Estimates, from a fitted model

Just to confirm, the room-temperature ML-estimated elastic stiffness c_12 of Pd0.9Gd0.1S1.909 (Fm-3m) is 40.7 GPa.